Properties predicted by machine learning for possibly hypothetical materials.

ML-r2SCAN+rVV10 run on double-layer PbF4 (remark: this method failed a lab check) finished: reversible work of separation per unit interface area = 0.437 J/m²
ML-r2SCAN+rVV10 run on double-layer NbPdTe5 (remark: this method failed a lab check) finished: reversible work of separation per unit interface area = 0.357 J/m²
ML-r2SCAN+rVV10 run on double-layer ScPS4 (remark: this method failed a lab check) finished: reversible work of separation per unit interface area = 0.229 J/m²
ML-r2SCAN+rVV10 run on double-layer P2Te2Se (remark: this method failed a lab check) finished: reversible work of separation per unit interface area = 0.330 J/m²
ML-r2SCAN+rVV10 run on double-layer CdS3 (remark: this method failed a lab check) finished: reversible work of separation per unit interface area = 0.364 J/m²
ML-r2SCAN+rVV10 run on double-layer ZrSeS (remark: this method failed a lab check) finished: reversible work of separation per unit interface area = 0.278 J/m²
ML-r2SCAN+rVV10 run on double-layer MnCoTe4 (remark: this method failed a lab check) finished: reversible work of separation per unit interface area = 0.512 J/m²
ML-r2SCAN+rVV10 run on double-layer TaNi2S2 (remark: this method failed a lab check) finished: reversible work of separation per unit interface area = 0.379 J/m²
ML-r2SCAN+rVV10 run on double-layer VSiTe3 (remark: this method failed a lab check) finished: reversible work of separation per unit interface area = 0.290 J/m²
ML-r2SCAN+rVV10 run on double-layer GeTe (remark: this method failed a lab check) finished: reversible work of separation per unit interface area = 0.343 J/m²
ML-r2SCAN+rVV10 run on double-layer SnP2S6 (remark: this method failed a lab check) finished: reversible work of separation per unit interface area = 0.245 J/m²
ML-r2SCAN+rVV10 run on bilayer Bi2S3 (remark: this method failed a lab check) finished: reversible work of separation per unit interface area = 0.271 J/m²